Neural-network predictions (not first-principles results).

O12Sr2TeTi2W (P-31c, no. 163) was studied in ML-DFT-HSE06, where its electronic part of the relative permittivity (εel) equals 3.72. Within ML-DFT-HSE06, Zn4P6N12O (I-43m) is found to have an electronic part of the relative permittivity (εel) of 3.94. Tl2CaTiS4 (P21212) was studied in ML-HSE06, on the structure from r²SCAN+rVV10, where its ε∞ (HSE06) equals 6.17. Within ML-DFT-r2SCAN, FrIOF4 (Pnma) is found to have an electronic part of the relative permittivity (εel) of 2.32. Within ML-DFT-r2SCAN, Gd4Hf3O12 (P-1) is found to have an electronic part of the relative permittivity (εel) of 4.24. Within ML-DFT-r2SCAN, SbZrO4 (P-1) is found to have a r2SCAN high-frequency relative permittivity of 5.03. Within ML-DFT-r2SCAN, Al3GaSb4 (I-42m, no. 121) is found to have a r2SCAN high-frequency relative permittivity of 11.2. P3PrZn3 (P63/mmc, no. 194) was studied in ML-DFT-HSE06, where its electronic part of the relative permittivity (εel) equals 11.4. Ba2CaGa2O6 (P-4m2, no. 115) was studied in ML-DFT-HSE06, where its electronic part of the relative permittivity (εel) equals 3.48. Within ML-DFT-r2SCAN, BeFO4PSr (P21/c, no. 14) is found to have a r2SCAN high-frequency relative permittivity of 2.56. Na3Pu2Te6Y (C2/m, no. 12) was studied in ML-DFT-HSE06, where its electronic part of the relative permittivity (εel) equals 6.51. CuO2Tl3 (P41212, no. 92) was studied in ML-DFT-HSE06, where its electronic part of the relative permittivity (εel) equals 7.83. Within ML-DFT-HSE06, Al2O7Sr2Ti (P21, no. 4) is found to have an electronic part of the relative permittivity (εel) of 2.97. Within ML-DFT-r2SCAN, AgCaLaS2Se (P21/c, no. 14) is found to have an electronic part of the relative permittivity (εel) of 6.38. Within ML-r²SCANh, Ga2TeS2 (P-42m) is found to have an electronic part of the relative permittivity (εel) of 6.34. AsO4Ta (I41/amd, no. 141) was studied in ML-DFT-r2SCAN, where its r2SCAN high-frequency relative permittivity equals 5.01.